Estimates for ideal, clean interfaces

- R$\bar{3}$m PdCoO$_2$(01$\bar{1}$5) deposited on I4/mcm Ta$_5$Si$_3$(110): ML-r2SCAN+rVV10 W$_{sep}$ 4.37 J m-2
- P6/mmm AlB$_2$(10$\bar{1}$1) deposited on Pnnm FeAs$_2$(010): ML-r2SCAN+rVV10 (remark: this method failed a lab check: work of separation) W$_{sep}$ 1.45 J m-2
- Pnma Nb2C(201) on R-3m MoB2(01-12): ML-r2SCAN+rVV10 W$_{sep}$ 5.57 J m-2
- R$\bar{3}$m Bi(0001) deposited on P$\bar{3}$m1 Pd$_3$P$_2$S$_8$(0001): ML-r2SCAN+rVV10 (remark: this method failed a lab check: work of separation) W$_{sep}$ 0.15 J m-2
- Pm$\bar{3}$m CuAu$_3$(100) deposited on I$\bar{4}$2m Cu$_2$CdSnTe$_4$(001): ML-r2SCAN+rVV10 (remark: this method failed a lab check: work of separation) W$_{sep}$ 1.36 J m-2
- Cmcm ZrSi(001) on P-6m2 MoP(0001): ML-r2SCAN+rVV10 W$_{sep}$ 4.04 J m-2
- Fm-3m Pd(111) on Im-3m Na(110): ML-r2SCAN+rVV10 W$_{sep}$ 1.97 J m-2
- P4/nmm BaZrN$_2$(001) deposited on P4$_2$/mnm GeO$_2$(100): ML-r2SCAN+rVV10 W$_{sep}$ 0.91 J m-2